Estimates for ideal, clean interfaces

Task: estimate the ML-r²SCAN+rVV10 result for hexagonal Hf<sub>5</sub>Al<sub>3</sub>N(10-10) on hexagonal Zr(0001).
Answer: work of separation 3.43 J/m²

Task: estimate the ML-r²SCAN+rVV10 result for cubic CuBr(100) on cubic GaAs(100).
Answer: work of separation 1.53 J/m²

Q: What does ML-r²SCAN+rVV10 give for cubic Rh(100) on orthorhombic ZrTe<sub>5</sub>(010)?
A: The work of separation is 1.94 J/m².

Q: What does ML-r²SCAN+rVV10 give for cubic BaNbO<sub>3</sub>(100) on orthorhombic K<sub>2</sub>PtS<sub>2</sub>(001) (remark: this method failed a lab check: work of separation)?
A: The work of separation is 0.46 J/m².

Q: What does ML-r²SCAN+rVV10 give for P6222 CrSi2(10-10) on R-3m KLuS2(0001)?
A: The work of separation is 0.39 J/m².

Q: What does ML-r²SCAN+rVV10 give for cubic LaMg(110) on hexagonal Hf(0001)?
A: The work of separation is 2.51 J/m².

Q: What does ML-r²SCAN+rVV10 give for Pm-3m VTc(110) on I4/m Ti5Te4(100)?
A: The work of separation is 1.61 J/m².

Task: estimate the ML-r²SCAN+rVV10 result for cubic HoTe(100) on cubic Mo(100).
Answer: work of separation 2.71 J/m²

Q: What does ML-r²SCAN+rVV10 give for cubic C(100) on orthorhombic Na<sub>2</sub>PtO<sub>2</sub>(001)?
A: The work of separation is 1.14 J/m².

Task: estimate the ML-r²SCAN+rVV10 result for C2/m Ni3Sn4(100) on P4/nmm LaOCl(001) (remark: this method failed a lab check: work of separation).
Answer: work of separation 0.79 J/m²

Task: estimate the ML-r²SCAN+rVV10 result for cubic Cu(110) on orthorhombic YScO<sub>3</sub>(110) (remark: this method failed a lab check: work of separation).
Answer: work of separation 1.18 J/m²

Q: What does ML-r²SCAN+rVV10 give for La(001) on OsB2(210) (ruthenium diboride structure) (remark: this method has passed no lab check, and failed one on pairs that react)?
A: The work of separation is 3.17 J/m².

Task: estimate the ML-r²SCAN+rVV10 result for the Pd(001)/CaTiO<sub>3</sub>(100) interface (remark: this method failed a lab check: a work of adhesion's change between two substrates).
Answer: work of separation 1.09 J/m²

Q: What does ML-r²SCAN+rVV10 give for the Cu(001)/β-gallia-structured Ga<sub>2</sub>O<sub>3</sub>(010) interface (remark: this method failed a lab check: a work of adhesion's change between two substrates)?
A: The work of separation is 1.77 J/m².

Q: What does ML-r²SCAN+rVV10 give for cubic Mo(100) on cubic InP(110) (remark: this method failed a lab check: work of separation)?
A: The work of separation is 3.31 J/m².

Q: What does ML-r²SCAN+rVV10 give for Tl(0001) on Li2O(111) (antifluorite structure) (remark: this method failed a lab check: a work of adhesion's change between two substrates)?
A: The work of separation is 0.39 J/m².

Q: What does ML-r²SCAN+rVV10 give for cubic BaMoO<sub>3</sub>(100) on cubic PdGa(100)?
A: The work of separation is 1.43 J/m².

Task: estimate the ML-r²SCAN+rVV10 result for cubic YSb(100) on cubic Cu<sub>15</sub>Si<sub>4</sub>(100).
Answer: work of separation 1.62 J/m²

Q: What does ML-r²SCAN+rVV10 give for hexagonal Hf(10-10) on cubic Cu<sub>3</sub>Au(111)?
A: The work of separation is 3.66 J/m².

Task: estimate the ML-r²SCAN+rVV10 result for cubic FeCo(110) on monoclinic BaBiO<sub>3</sub>(111) (remark: this method failed a lab check: work of separation).
Answer: work of separation 2.81 J/m²

Q: What does ML-r²SCAN+rVV10 give for cubic Co<sub>2</sub>MnGa(110) on cubic SrSe(100) (remark: this method failed a lab check: work of separation)?
A: The work of separation is 0.96 J/m².

Q: What does ML-r²SCAN+rVV10 give for orthorhombic Cr<sub>3</sub>C(001) on hexagonal Hf<sub>2</sub>S(10-12)?
A: The work of separation is 4.04 J/m².

Task: estimate the ML-r²SCAN+rVV10 result for orthorhombic Pd<sub>3</sub>Te<sub>2</sub>(021) on rhombohedral InF<sub>3</sub>(01-12) (remark: this method failed a lab check: work of separation).
Answer: work of separation 0.65 J/m²

Q: What does ML-r²SCAN+rVV10 give for P63/mmc MgMoN2(0001) on I-42m NiSi3P4(102)?
A: The work of separation is 1.83 J/m².

Task: estimate the ML-r²SCAN+rVV10 result for Fm-3m LaBi(100) on P4/mmm NbIr(101).
Answer: work of separation 2.23 J/m²

Task: estimate the ML-r²SCAN+rVV10 result for W(100) (Pm-3n) on cubic LuRh<sub>2</sub>(100).
Answer: work of separation 5.93 J/m²

Task: estimate the ML-r²SCAN+rVV10 result for cubic KF(100) on orthorhombic SrZrO<sub>3</sub>(010).
Answer: work of separation 0.77 J/m²

Q: What does ML-r²SCAN+rVV10 give for Im-3m Cr(100) on Pm-3n Mo3Si(111)?
A: The work of separation is 4.06 J/m².

Q: What does ML-r²SCAN+rVV10 give for the Ni(001)/corundum-structured Ga<sub>2</sub>O<sub>3</sub>(0001) interface (remark: this method failed a lab check: a work of adhesion's change between two substrates)?
A: The work of separation is 1.85 J/m².

Q: What does ML-r²SCAN+rVV10 give for Fm-3m NaCl(100) on Pm-3m KZnF3(100)?
A: The work of separation is 0.86 J/m².

Task: estimate the ML-r²SCAN+rVV10 result for W(110) (Pm-3n) on cubic Rb<sub>2</sub>TeCl<sub>6</sub>(110) (remark: this method failed a lab check: work of separation).
Answer: work of separation 2.19 J/m²

Task: estimate the ML-r²SCAN+rVV10 result for orthorhombic ZrPtGe(001) on hexagonal TaS<sub>2</sub>(0001).
Answer: work of separation 1.35 J/m²